# Machine-learning estimates for possibly hypothetical materials

Within an ML model of a dielectric-dependent hybrid + SOC, a β-Al0.75In0.5Ga0.75O3/β-In0.25Al0.75GaO3 heterostructure, coherently strained to (001)-oriented β-Al0.75Ga1.25O3 (remark: this method failed a lab check) is found to have a valence band discontinuity ΔE_v (positive if higher in β-Al0.75In0.5Ga0.75O3) of 0.18 eV.
Within ML-r²SCAN+rVV10, from the Fermi surface, As4GaTe7 in P-3m1 is found to have an average unscreened plasma frequency of 1.93 eV.
Within ML-r²SCAN+rVV10, La and Zr on each other's sites in La3ZrSb5 in P63/mcm (charge: 0) is found to have an energy cost of swapping two nearby atoms of 2.53 eV.
monoclinic MnP2O6 in C2/c, #15 was studied in ML-r2SCAN, where its enthalpy of formation equals -2.34 eV per atom.
Within ML-LDA, the (100) surface of Ti3TlN in Pm-3m is found to have a specific surface energy of 1.84 J/m2.
The (101) surface of Cd2InO4 in I41/a was studied in ML-r²SCAN+rVV10, where its specific surface energy equals 1.20 J/m2.
Sc5Sn3 on AlGaN2(10-10) was studied in ML-r²SCAN with HSE06 band edges (remark: this method failed a lab check), where its φ_Bn equals 1.57 eV.
A single scandium impurity atom in fcc Au was studied in ML-r2SCAN, where its dissolution energy from the elemental solute equals -2.52 eV.